triclinic Al1 Au1 Te2 (space group P$\bar{1}$) / ML-r2SCAN+rVV10 / vibrational free energy (50 K): 24 meV/atom